Calculated results with some random noise added

| Crystal | Space group | Case | Method | Remark | Result |
|---|---|---|---|---|---|
| Hf0.5Zr0.5O2 in hafnia's polar orthorhombic form, with Hf and Zr in alternate (001) planes | - | Al on Hf's site next to Ti on Hf's site | approximate HSE06 | Al_Hf–Ti_Hf can rearrange into a lower defect | neutral complex dissociation energy 0.04 eV |
| wurtzite AlN | P63mc | Zn_Al-V_Al complex | approximate HSE06 | Zn_Al–v_Al(-4) may not be converged; Zn_Al–v_Al can rearrange into a lower defect; v_Al can rearrange into a lower defect | binding energy (positive if they attract) (Fermi level at the conduction band's bottom) -1.29 eV |
| m-HfO2 | - | interstitial F adjacent to Y on the Hf sublattice | approximate HSE06 | Y_Hf–F_i can rearrange into a lower defect; F_i can rearrange into a lower defect | binding energy (attraction positive) for Y_Hf(-1) + F_i(-1) → Y_Hf–F_i(-2) 0.48 eV |
| bulk hexagonal BN | - | 1NN complex of a single B vacancy with N on the B sublattice | approximate HSE06 | v_B can rearrange into a lower defect | binding energy (attraction positive) for N_B(+1) + v_B(-1) → N_B–v_B(0) 2.7 eV |
| wurtzite GaN | P63mc | Al substituting for Ga with Ca on the Ga sublattice as its nearest neighbour | approximate HSE06 | - | pair binding energy (Al_Ga(0) + Ca_Ga(-1) → Al_Ga–Ca_Ga(-1)) 0.08 eV |
| α-Al2O3 | - | nearest-neighbor pair of lanthanum substituting for aluminum and lanthanum in place of one aluminum atom | approximate HSE06 | - | stabilization energy of the pair in La_Al(0) + La_Al(0) + e⁻ → La_Al–La_Al(-1) 0.21 eV |
| 4H-SiC | - | vanadium substitutional on Si complexed with the C self-interstitial | approximate HSE | - | complex binding energy (neutral defects, positive = bound) 1.88 eV |
| monoclinic ZrO2 | P21/c | Cl substituting for O directly beside substitutional Al on the Zr site | approximate HSE06 | - | association energy for Al_Zr(-1) + Cl_O(+1) → Al_Zr–Cl_O(0) 1.73 eV |
| silicon | - | Al_Si-Te_Si complex | approximate HSE06 | - | binding energy (positive if they attract) (Fermi level at the conduction band's bottom) 0.87 eV |
| monoclinic Ga2O3 | - | N on the O sublattice as a nearest neighbour of the Ge-on-Ga substitution | approximate HSE06 | Ge_Ga–N_O(+5) is lower with its parts further apart; Ge_Ga–N_O(+5) may not be converged | binding energy (positive if they attract) (Ge_Ga(+1) + N_O(+4) → Ge_Ga–N_O(+5)) -1.11 eV |
| alpha-quartz SiO2 | P3221 | Sn at a Si site beside N in place of one O atom | approximate HSE06 | - | binding energy of the pair in charge state 0 0.6 eV |
| InGaZnO4 | P2/m | substitutional nitrogen on the oxygen sublattice beside aluminum replacing a gallium atom, an ordered alloy | approximate HSE06 | Al_Ga–N_O(+5) may not be converged; N_O(+5) may not be converged | binding energy (attraction positive) for Al_Ga(0) + N_O(+5) → Al_Ga–N_O(+5) -0.13 eV |
| cubic CaF2 | - | vacancy on the Ca sublattice directly beside the V_F defect | approximate HSE06 | - | binding energy at E_F = mid-gap 1.7 eV |